Machine-learning estimates, not calculations

* ZrSiO4 (I41/amd), Cl on the O site paired with a O vacancy, q = +3, zircon-type: estimated r2SCAN activation energy for migration 2.72 eV
* YOF, interstitial Au atoms [-1], rhombohedral: surrogate r2SCAN rate-limiting migration barrier 1.37 eV
* SiC (P63mc), Bi_Si + V_Si complex in the -1 charge state, 4H: surrogate r2SCAN migration barrier 4.46 eV
* MoS2, +2 state of Ta on interstitial sites, bulk 2H: ML-predicted HSE06 hopping barrier for long-range diffusion 1.7 eV
* Al2O3 (C2/m), C substituting O and migrating via a O vacancy, q = +2, θ-phase: estimated r2SCAN diffusion barrier 2.74 eV
* C (Fd-3m), Te in interstitial configuration in the 0 charge state, diamond-cubic: ML-r2SCAN activation energy for migration 5.35 eV
* MgO, +3 state of the interstitial Sb atom, rock-salt: ML-HSE06 migration barrier 2.05 eV
* LiTaO3 (R3c), Mn migration by the interstitial mechanism, rhombohedral, charge +3: surrogate HSE06 hopping barrier for long-range diffusion 2.03 eV
* fcc Au, Ge on Au moving with a neighbouring V_Au: ML-estimated r2SCAN diffusion barrier 0.29 eV
* TiO2 (I41/amd), Re_Ti–V_Ti pair, q = -1, anatase: ML-r2SCAN migration barrier 2.79 eV
* Hf0.5Zr0.5O2 in hafnia's polar orthorhombic form, with Hf and Zr in alternate (001) planes, Cr on interstitial sites [+3]: ML-estimated r2SCAN long-range migration barrier 2.6 eV
* litharge-type SnO, Ti_int, q = +3: ML-predicted r2SCAN migration barrier 1.04 eV